IrLiSi2O6 (#15) by ML-r2SCAN => modulus of elasticity in shear 69 GPa
Hf4IrAg (P4/mmm), neutral Ag vacancy, Ag-rich by ML-r2SCAN => formation energy E_f 1.29 eV
perovskite calcium hafnium sulfide, calcium self-interstitial by ML-HSE06 (remark: further charges may be stable) => donor level (+1/0) above E_v 2.36 eV
(0001) TaSnMgS6 surface (#149) by ML-r2SCAN => work function φ 6.71 eV
CuPd(110)/ThO2(111) (fluorite structure) by ML-r2SCAN+rVV10 with HSE06 band edges => n-type Schottky barrier 2.87 eV
monolayer h-BN on Ni(111) by ML-r2SCAN+rVV10 => energy per unit area to separate the interface into unrelaxed slabs 0.79 J m-2
Fe(110)/AlN(11−20) (wurtzite structure) by ML-r2SCAN+rVV10 (remark: this method failed a lab check) => reversible work per unit area to separate the interface into two free surfaces 2.48 J m-2
(001) Nb3NaO7 surface (#12) by ML-RPBE => DFT-RPBE adsorption energy E_ads of S -0.37 eV